Machine-learning estimates, not calculations

the interface between Re(0001) and VB(101) (CrB structure) was studied in surrogate r²SCAN+rVV10 (remark: this method has passed no lab check, and failed one on pairs that react), where its ideal work of separation (W_sep) equals 4.83 J m-2.
I41md NbP(001) on P63/m Nb3S4(10-10) was studied in surrogate r²SCAN+rVV10, where its separation work equals 3 J m-2.
Within surrogate r²SCAN+rVV10, a Pm-3m ScPt₃(110)/Fm-3m YP(100) junction is found to have a separation work of 2.75 J m-2.
Within surrogate r²SCAN+rVV10, a P-3m1 SnS₂(0001)/P2₁/c Ca₃WO₆(010) junction is found to have a separation work of 0.4 J m-2.
Within surrogate r²SCAN+rVV10, P63/mmc AuSn(0001) on Cmcm ZrSi2(001) is found to have a separation work of 2.11 J m-2.
a Fm-3m NdTe(100)/I-4 Ni₃P(110) junction was studied in surrogate r²SCAN+rVV10, where its separation work equals 1.83 J m-2.
Within surrogate r²SCAN+rVV10, a Cmc2₁ Rb₂S₃(010)/Fm-3m PbTe(100) junction is found to have a separation work of 0.37 J m-2.
Within surrogate r²SCAN+rVV10, P-6m2 ZrTe(10-10) on R-3m KBiS2(10-14) (remark: this method failed a lab check: work of separation) is found to have a separation work of 0.32 J m-2.
a Cmcm HfSi₂(001)/R-3 Mo₃Te₄(10-11) junction was studied in surrogate r²SCAN+rVV10, where its separation work equals 1.15 J m-2.
a P6₃/mmc Ti₂GaN(0001)/Fm-3m Rh(100) junction was studied in surrogate r²SCAN+rVV10, where its separation work equals 6.48 J m-2.
Os(0001) on YSi(010) (CrB structure) was studied in surrogate r²SCAN+rVV10 (remark: this method has passed no lab check, and failed one on pairs that react), where its ideal work of separation (W_sep) equals 3 J m-2.
Within surrogate r²SCAN+rVV10, a Pnma IrSi(010)/P-31m SrSb₂O₆(11-20) junction (remark: this method failed a lab check: work of separation) is found to have a separation work of 2.49 J m-2.
a Fd-3m NdPt₂(111)/I4/mcm Mo₅Ge₃(101) junction was studied in surrogate r²SCAN+rVV10, where its separation work equals 3.54 J m-2.
Within surrogate r²SCAN+rVV10, P63/mmc Ti2AlN(0001) on I4/mcm Zr2Ni(211) is found to have a separation work of 4.06 J m-2.
an I4/mmm In(110)/Fm-3m ZrC(100) junction was studied in surrogate r²SCAN+rVV10, where its separation work equals 1.62 J m-2.
a Pbam Y₄C₅(010)/P6₃/mmc Sr(10-10) junction was studied in surrogate r²SCAN+rVV10, where its separation work equals 1.73 J m-2.
an I4/mmm TiAl₃(001)/Fm-3m NaCl(100) junction was studied in surrogate r²SCAN+rVV10 (remark: this method failed a lab check: work of separation), where its separation work equals 0.8 J m-2.
a Pm-3m TmIn₃(111)/Cmc2₁ K₂S₃(110) junction was studied in surrogate r²SCAN+rVV10 (remark: this method failed a lab check: work of separation), where its separation work equals 0.62 J m-2.
a P6₃/mmc PtSb(10-10)/Fm-3m Pt(111) junction was studied in surrogate r²SCAN+rVV10, where its separation work equals 2.43 J m-2.
a Fm-3m Cu(110)/Pnma MoO₃(100) junction was studied in surrogate r²SCAN+rVV10 (remark: this method failed a lab check: work of separation), where its separation work equals 1.27 J m-2.
Within surrogate r²SCAN+rVV10, P-3m1 MgCl2(0001) on Pa-3 MgSe2(110) is found to have a separation work of 0.16 J m-2.
Within surrogate r²SCAN+rVV10, Pnma Ru2Si(100) on P-3m1 Zr5Te6(10-10) is found to have a separation work of 3.11 J m-2.
Fd-3m NdMg2(111) on I4/mcm Hf2Ge(112) was studied in surrogate r²SCAN+rVV10, where its separation work equals 2.62 J m-2.
a Fm-3m YB₁₂(111)/F-43m BN(111)B junction was studied in surrogate r²SCAN+rVV10 (remark: this method failed a lab check: work of separation), where its separation work equals 4.52 J m-2.